* GaAuMn₄C₂ (space group P-6m2, hexagonal): ML-r2SCAN shear modulus 89 GPa
* TaAuZn (space group R-3m): ML-r2SCAN shear modulus 61 GPa
* PdRh₂Y₂ (space group P4/mbm, tetragonal): ML-r2SCAN shear modulus 32.2 GPa
* InBi₃S₆ (space group R3m, rhombohedral): ML-r2SCAN+rVV10 shear modulus 18.7 GPa